A fitted model's guesses (not calculations):

Calculations on the (10-14) surface of BaCdO2 in R-3m with ML-r²SCAN+rVV10 yield an ionization energy of 3.82 eV.

Calculations on PtIn₇ in P4/mmm with ML-PBEsol yield a bulk resistivity at room temperature of 15.7 micro-ohm cm.

With ML-r2SCAN, we obtain for the crystalline RuV/amorphous Al₂O₃ interface, with 4.5 interfacial O atoms per nm² (remark: a learned potential made the glass) an unrelaxed work of adhesion of 2.22 J/m2.

Calculations on Re(0001) on Al-ended V2AlC(0001) (211 MAX structure) with ML-r²SCAN+rVV10 (remark: this method failed a lab check) yield an interfacial work of separation of 4.51 J/m2.

Calculations on V₅Si₃(100)/Bi₂TeO₆(010) with ML-r²SCAN+rVV10 (remark: this method failed a lab check) yield an interfacial work of separation of 4.30 J/m2.

Calculations on the (011̄2) Ti₆AcLa₇N₁₄ surface in R3̄ with ML-r2SCAN yield an E_surf of 0.99 J/m2.

With ML-r²SCAN+U, we obtain for AgCu3F9 in P21 (at 300 K) a phonon thermal conductivity of the isotopically pure crystal of 2.49 W/m·K.

Calculations on amorphous selenium-sulfur (65 at.% Se and 35 at.% S) with ML-HSE06 (remark: a learned potential made the glass) yield an estimated E_gap (excl. tail states) of 2.55 eV.

With ML-r²SCAN+rVV10, we obtain for amorphous Al84Sb16 oxide (remark: a learned potential made the glass) a formation energy relative to the pure elements of -2.88 eV atom⁻¹.

With an ML model of a learned potential, we obtain for a-AsS₃ a density of 2.58 g/cm3.

Calculations on LaAlO₃(101̄4) (rhombohedral perovskite structure) covered by Al₃Sc(111) with ML-r²SCAN+rVV10 (remark: this method failed a lab check) yield an interfacial work of separation of 1.27 J/m2.

Calculations on the (102) Bi₂CaSiO₆ surface in Pnma with ML-r2SCAN yield an E_surf of 0.66 J/m2.

With ML-r2SCAN, we obtain for the (101̄4) CdAgPt₂ surface in R3̄m an E_surf of 1.25 J/m2.

Calculations on a film of HfMo₂ on Ge(110) with ML-r²SCAN with HSE06 band edges (remark: this method failed a lab check) yield a barrier height Φ_Bn of 0.49 eV.

Calculations on the (100) CuSc₃ surface in P4₂/n with ML-r2SCAN yield an electron work function of 3.20 eV.

With ML-r²SCAN+rVV10, we obtain for amorphous tantalum-arsenic-tellurium-selenium (21 at.% Ta, 34 at.% As, 19 at.% Te and 26 at.% Se) (remark: a learned potential made the glass) a tensile modulus of 32.5 GPa.

With ML-r2SCAN, we obtain for amorphous Co82Nb18 (remark: a learned potential made the glass; the modulus is about 15% above a fully relaxed glass's) a tensile modulus of 159 GPa.

Calculations on ML ZrSe₂ contacted by CuZn(110) with ML-r²SCAN+rVV10 with HSE06 band edges (remark: this method failed a lab check) yield a barrier height Φ_Bn of 0.24 eV.

Calculations on the (110) surface of GaSb2Pd10W in C2 with ML-r2SCAN yield an electron work function of 4.62 eV.

With ML-r²SCAN+rVV10, we obtain for Pb₆MoO₁₂B₂ in Cmcm an effective hole mass of 1.51 m0.

Calculations on Co₅Ga₄Ca₂Ba₃As₆ in Pm3̄m with ML-r2SCAN yield a ΔH_f of -0.65 eV atom⁻¹.

With ML-HSE06, we obtain for a-Si₃₄Ti₁.₁O₅₄.₅N₁₀.₄ (remark: a learned potential made the glass) an estimated bandgap with tail states of 3.89 eV.

Calculations on Zn₂SiS₄ in C222₁ with ML-DD-r²SCANH with spin-orbit coupling yield an estimated energy gap of 4.40 eV.

Calculations on Tl₁₀O₁₁ in P1̄ with ML-r²SCAN+U yield an estimated energy gap of 1.02 eV.